Estimated by a model fitted to DFT

ML-r2SCAN+rVV10 predicts that Fm-3m Ca(100) on P4/nmm LaCuOS(001) (remark: this method failed a lab check: work of separation) has a work of separation (WoS) of 2.6 J m-2.
ML-r2SCAN+rVV10 gives R-3c Ti2O3(01-12) on P4/nmm WO3(001) (remark: this method failed a lab check: work of separation) a work of separation (WoS) of 1.7 J m-2.
ML-r2SCAN+rVV10 predicts that cubic GeTe(100) on top of PbZrO3(001) has a work of separation (WoS) of 0.8 J m-2.
ML-r2SCAN+rVV10 gives I4/m Ga2Te5(100) on P63/mmc InSe(0001) a work of separation (WoS) of 0.2 J m-2.